Rough figures, taken from calculations and perturbed at random.

The short answer is that the approximate hybrid DFT (HSE06) pairing energy (neutral defects, energy cost of separating the pair) for Ge on Si's site next to interstitial Li in diamond cubic Si (Fd-3m) is 0.09 eV.
For a system consisting of an interstitial N atom next to an interstitial N atom in silicon (Si), the approximate hybrid DFT (HSE06) pairing energy (neutral defects, energy cost of separating the pair) is about 4.52 eV.
The approximate hybrid DFT (HSE06) number for the pairing energy (neutral defects, energy cost of separating the pair) of Sn incorporated on the Zn sublattice next to In incorporated on the Zn sublattice in zinc oxide (ZnO) is 0.18 eV.
If approximate hybrid DFT (HSE06) is used for C on N's site next to interstitial H in Si2N2O (Cmc21), the resulting pairing energy (neutral defects, energy cost of separating the pair) is 4.46 eV.
Note that the approximate hybrid DFT (HSE06) pairing energy (neutral defects, energy cost of separating the pair) for C on Ge's site next to a vacancy of Ge in diamond-cubic Ge (Fd-3m) is about 0.1 eV.
